Estimates for ideal, clean interfaces

tetragonal NbPd3 (112) covered by Cu3Au-type VIr3 (111) | ML-r2SCAN+rVV10 | work of separation per unit area 5.2 J m-2
C2/m CoGe(110) on Pnma PbBr2(001) | ML-r2SCAN+rVV10 (remark: this method failed a lab check: work of separation) | work of separation per unit area 0.7 J m-2
R32 Ni3S2(01-12) on Fd-3m Si(100) | ML-r2SCAN+rVV10 (remark: this method failed a lab check: work of separation) | work of separation per unit area 2.8 J m-2
Fm-3m NaH(100) on Fm-3m PbS(100) | ML-r2SCAN+rVV10 | work of separation per unit area 0.3 J m-2
orthorhombic Na2S5 (110) covered by oP10-CrB4 (100) | ML-r2SCAN+rVV10 (remark: this method failed a lab check: work of separation) | work of separation per unit area 2.6 J m-2
P6222 NbGe2(10-10) on P21/c Ba3P14(010) | ML-r2SCAN+rVV10 (remark: this method failed a lab check: work of separation) | work of separation per unit area 1.3 J m-2
P-62m Pt2Ge(10-11) on Cmce Ga(100) | ML-r2SCAN+rVV10 | work of separation per unit area 2.7 J m-2
tetragonal Nb5Te4 (100) covered by orthorhombic CaAg (001) | ML-r2SCAN+rVV10 | work of separation per unit area 0.8 J m-2